{"compound": "Sb2WSe6", "space_group": "No. 12", "method": "ML-r2SCAN+rVV10", "interband ε2 (1.25 eV)": 8}
{"compound": "RuZr2Ti", "space_group": "No. 139", "method": "ML-r2SCAN meta-GGA", "interband ε2 (1.25 eV)": 32}
{"compound": "Ga2Pt8Si", "space_group": "No. 12", "method": "ML-r2SCAN meta-GGA", "interband ε2 (1.25 eV)": 33}
{"compound": "AgCu4Dy", "space_group": "No. 216", "method": "ML-r2SCAN meta-GGA", "interband ε2 (1.25 eV)": 12}
{"compound": "TiNb8W3S24", "space_group": "P63mc", "method": "ML-r2SCAN+rVV10", "interband ε2 (1.25 eV)": 3.6}
{"compound": "Y7ScZr8N16", "space_group": "P-1", "method": "ML-r2SCAN meta-GGA", "interband ε2 (1.25 eV)": 1.4}
{"compound": "PdGaCr6", "space_group": "No. 200", "method": "ML-r2SCAN meta-GGA", "interband ε2 (1.25 eV)": 29}
{"compound": "Al4AuLiSr2", "space_group": "No. 38", "method": "ML-r2SCAN meta-GGA", "interband ε2 (1.25 eV)": 18}